Properties predicted by machine learning (not simulated directly).

When W(110) on ZnTiO3(10−14) (ilmenite structure) is calculated with ML-r2SCAN+rVV10 with HSE06 band edges, the Schottky barrier Φn is 1.16 eV.
We ran ML-r2SCAN+rVV10 on bilayer Rb2IF(H2O) (remark: this method failed a lab check) and found that its work of adhesion is 0.414 J/m2.
We ran ML-r2SCAN+rVV10 on triclinic Ir24H20Cl2S6 [P-1] and found that its estimated band gap is 0.00 eV.
We ran ML-r2SCAN on Ca as a dilute alloying solute in face-centered cubic magnesium and found that its solution enthalpy referenced to the pure solute element is 0.28 eV.
We ran ML-PBEsol on orthorhombic CeYN2 [Pnma] and found that its shear modulus G is 75 GPa.
We ran ML-HSE06 on a-Se-As (29 at.% As, balance Se) (remark: a learned potential made the glass) and found that its estimated electronic gap not counting tail states is 2.16 eV.
When amorphous zirconium bismuth tin oxide (Bi/(Zr+Bi+Sn) = 0.3, Sn/(Zr+Bi+Sn) = 0.07) is calculated with ML-r2SCAN with HSE06's shift (remark: a learned potential made the glass; this method failed a lab check), the estimated optical band gap (Tauc) is 3.88 eV.
When the trigonal TiV3C2P2 (0001) surface [P3m1] is calculated with ML-r2SCAN, the E_ads(O) from r2SCAN is -1.88 eV.